Surrogate-model predictions

Calculations on Ge migration by the vacancy mechanism in GaSb [F-43m] (zinc-blende, on Ga's site, paired with a vacancy of Ga, charge -1) with ML-estimated r2SCAN yield a migration barrier of 1.66 eV.

Calculations on the interstitial Br atom in charge state +3 in hafnon, HfSiO4 with ML-r2SCAN yield a hopping barrier for long-range diffusion of 1.31 eV.

With ML-predicted r2SCAN, we obtain for substitutional Pd on the Si sublattice diffusing with a Si vacancy in NiSi (orthorhombic) a migration barrier of 1.75 eV.

Calculations on Fe interstitial carrying total charge 0 in GaN [P63mc] (wurtzite) with estimated r2SCAN yield a hopping barrier for long-range diffusion of 0.91 eV.

Calculations on Nb interstitial, q = +5 in Y2O3 [Ia-3] (bixbyite) with ML-r2SCAN yield a diffusion barrier of 2.09 eV.

Calculations on Ti_Cd bound to a nearest-neighbour Cd vacancy [-3] in zinc-blende CdTe with ML-predicted r2SCAN yield an energy barrier for diffusion (excluding formation) of 1.52 eV.

With surrogate HSE06, we obtain for the 0 state of interstitially diffusing Ni in ZrO2 (tetragonal) a migration barrier of 1.27 eV.

With surrogate r2SCAN, we obtain for As(i) in charge state +1 in orthorhombic YF3 a migration barrier of 0.9 eV.

With estimated r2SCAN, we obtain for interstitial Br diffusion in Ge [Fd-3m] (diamond-cubic, charge -1) a migration enthalpy of 1.19 eV.

Calculations on La interstitial in charge state +3 in WS2 (bulk 2H) with ML-predicted HSE06 yield a kinetic barrier to long-range diffusion of 1.61 eV.

With ML-r2SCAN, we obtain for the Bi interstitial in the +1 charge state in β-Ga2O3 a rate-limiting migration barrier of 0.88 eV.

With surrogate r2SCAN, we obtain for Ga on interstitial sites, q = +3 in zinc-blende ZnS an energy barrier for diffusion (excluding formation) of 1.42 eV.

Calculations on the interstitial Re atom, q = +3 in bixbyite Sc2O3 with ML-estimated HSE06 yield a hopping barrier for long-range diffusion of 2.43 eV.

Calculations on the interstitial Cd atom, q = +2 in InGaAs2 (ordered zinc-blende) with estimated r2SCAN yield a long-range migration barrier of 0.67 eV.

With ML-predicted r2SCAN, we obtain for Cr migration by the interstitial mechanism in HfO2 [Pca21] (polar orthorhombic, charge +6) a migration barrier of 2.23 eV.

With ML-estimated HSE06, we obtain for the S interstitial [+2] in GaP (zinc-blende) a migration barrier of 1.5 eV.

With ML-estimated HSE06, we obtain for vacancy-mediated Ba_C (V_C partner) [0] in SiC (4H) a kinetic barrier to long-range diffusion of 5.19 eV.

With surrogate r2SCAN, we obtain for Sr_Al with a neighbouring V_Al in charge state -4 in Al2O3 [C2/m] (θ-phase) a migration enthalpy of 3.07 eV.

With ML-r2SCAN, we obtain for the +3 state of diffusing La interstitials in rutile GeO2 an energy barrier for diffusion (excluding formation) of 2.26 eV.

Calculations on Zr migration by the vacancy mechanism in CaF2 [Fm-3m] (fluorite-type, on Ca's site, paired with a vacancy of Ca, charge 0) with ML-estimated r2SCAN yield a hopping barrier for long-range diffusion of 2.7 eV.

With ML-estimated r2SCAN, we obtain for S atom at an interstitial site in the +2 charge state in SiGe (ordered zinc-blende) a migration barrier of 1.49 eV.

Calculations on Nb_i with charge 0 in BN [P63/mmc] (hexagonal) with estimated r2SCAN yield a migration barrier of 0.43 eV.

With ML-estimated HSE06, we obtain for migration of interstitial Ru in Cu2O [Pn-3m] (cuprite, charge +3) a migration barrier of 0.98 eV.

Calculations on migration of interstitial carbon in SiO2 [P3221] (α-quartz, charge +2) with estimated HSE06 yield a migration barrier of 1.54 eV.

With ML-r2SCAN, we obtain for Fe(i)^+1 in SnO [P4/nmm] (tetragonal) a hopping barrier for long-range diffusion of 0.53 eV.

Calculations on vanadium interstitial migration in zinc-blende ZnTe (+2 charge state) with ML-DFT (r2SCAN) yield a migration barrier of 1.27 eV.

With ML-HSE06, we obtain for the Fe_Mg–V_Mg complex carrying total charge -2 in MgO (rock-salt) a migration energy of 1.94 eV.

Calculations on Pd migration by the interstitial mechanism in YOF [R-3m] (rhombohedral, charge +2) with ML-predicted r2SCAN yield an activation energy for migration of 1.92 eV.

With ML-predicted HSE06, we obtain for vacancy-mediated Te diffusion in ZnSe [F-43m] (zinc-blende, on Se's site, paired with a vacancy of Se, charge +2) a diffusion barrier of 1.82 eV.

With ML-predicted r2SCAN, we obtain for the 0 state of Mo_Be–V_Be pair in wurtzite BeO a diffusion barrier of 2.72 eV.

With estimated r2SCAN, we obtain for Ru on interstitial sites carrying total charge +4 in garnet Y3Al5O12 a long-range migration barrier of 1.47 eV.

Calculations on La_B with a neighbouring V_B in the -3 charge state in zinc-blende BAs with ML-estimated r2SCAN yield a rate-limiting migration barrier of 3.79 eV.